# A fitted model's guesses for materials that may not exist

We ran ML-r2SCAN meta-GGA on Y7Rh2Te2 [Imm2] and found that its largest principal plasma frequency is 2.19 eV.
We ran ML-r2SCAN meta-GGA on Cu2 In1 Ir3 [P-3m1] and found that its largest principal plasma frequency is 6.31 eV.
When Mg12Al2InSn3Ir6 [P-6m2] is calculated with ML-r2SCAN meta-GGA, the largest principal plasma frequency is 4.64 eV.
We ran ML-r2SCAN+U on Ca3 In2 O9 Zr1 [P-3m1] and found that its largest principal plasma frequency is 1.49 eV.
We ran ML-r2SCAN meta-GGA on Cu3 Lu1 Ru1 [I4mm] and found that its largest principal plasma frequency is 4.12 eV.
We ran ML-r2SCAN meta-GGA on Co1 Fe10 Y1 [P-1] and found that its largest principal plasma frequency is 4.47 eV.
We ran ML-r2SCAN meta-GGA on Cr4 Fe8 Y1 [I4/mmm] and found that its largest principal plasma frequency is 2.50 eV.
When Br3 Ir1 S2 Sr6 [C2/m] is calculated with ML-r2SCAN+rVV10, the largest principal plasma frequency is 1.23 eV.